Surrogate-model predictions

The complex formed by a vacant Si site and a P-on-Si substitution in 4H-CSi was studied in ML-estimated hybrid DFT (HSE06) (remark: shallow levels aren't counted), where its E_c − ε(−/2−) equals 0.82 eV.
Within surrogate hybrid DFT (HSE06), the complex formed by a S-on-O substitution and a Lu-on-Hf substitution in orthorhombic HfO2 in Pca21 (remark: shallow levels aren't counted) is found to have an ε(3+/+) − E_v of 1.61 eV.
Within surrogate hybrid DFT (HSE06), the complex formed by a F-on-O substitution and a Cd-on-In substitution in monoclinic GaInO4Zn in P2/m (an ordered alloy) is found to have a complex binding energy (positive if bound) for Cd(In)⁰ + F(O)⁺ ⇌ (Cd(In)–F(O))⁺ of 0.25 eV.
The complex formed by Na in an interstitial position and a Si-on-As substitution in zinc-blende AsGa in F-43m was studied in estimated hybrid DFT (HSE06), where its complex binding energy (positive if bound) for Fermi level at the valence band maximum equals 0.38 eV.
Within surrogate hybrid DFT (HSE06), the complex formed by a Ti-on-Si substitution and a Sr-on-Si substitution in β-N4Si3 is found to have a complex binding energy (positive if bound) for Sr(Si)⁻ + Ti(Si)⁰ ⇌ (Sr(Si)–Ti(Si))⁻ of 0.46 eV.
Within estimated hybrid DFT (HSE06), C on N's site next to Se on N's site in wurtzite GaN in P63mc is found to have a complex binding energy (positive if bound) for C(N)⁻ + Se(N)⁺ ⇌ (C(N)–Se(N))⁰ of 0.5 eV.
The complex formed by Cu in an interstitial position and a Si-on-Al substitution in alpha-Al2O3 in R-3c was studied in ML-estimated hybrid DFT (HSE06), where its complex binding energy (positive if bound) for neutral defects equals 3.42 eV.
The complex formed by a W-on-Zr substitution and a Sr-on-Zr substitution in m-O2Zr was studied in ML-predicted hybrid DFT (HSE06), where its complex binding energy (positive if bound) for Sr(Zr)⁰ + W(Zr)²⁺ + h⁺ ⇌ (Sr(Zr)–W(Zr))³⁺ equals 0.42 eV.
Within ML-predicted DFT (r2SCAN), Ti migration by the interstitial mechanism in Ge in Fd-3m (diamond-cubic, charge 0) is found to have a migration barrier of 1.2 eV.
The complex formed by a Ta-on-Zr substitution and a Na-on-Si substitution in zircon (O4SiZr) was studied in ML-estimated hybrid DFT (HSE06), where its complex binding energy (positive if bound) for Fermi level at the valence band maximum equals -0.03 eV.
Diffusion of interstitial Ta in zinc-blende SZn in F-43m (q=+5) was studied in estimated hybrid DFT (HSE06), where its migration barrier equals 2.2 eV.
Within ML-estimated hybrid DFT (HSE06), Mn on Mg's site next to N on O's site in MgO in Fm-3m is found to have a complex binding energy (positive if bound) for Mn(Mg)²⁺ + N(O)⁰ ⇌ (Mn(Mg)–N(O))²⁺ of 1.26 eV.